Estimates for ideal, clean interfaces

With ML-r²SCAN+rVV10, we obtain for a NiB(010)/GdSb(100) stack a work of separation of 1.79 J/m².
With ML-r²SCAN+rVV10, we obtain for a Tb(10-10)/NbIr(110) stack a work of separation of 3.65 J/m².